| Compound | Space group | Method | Remark | Result |
|---|---|---|---|---|
| a-As10Te46S44 (at.%) | - | ML-r²SCAN+rVV10 | a learned potential made the glass | density 4.3 g/cm³ |
| Ba2YCu2CoO7 | Pmmm | ML-r²SCAN+U | - | hole mass 0.6 m_e |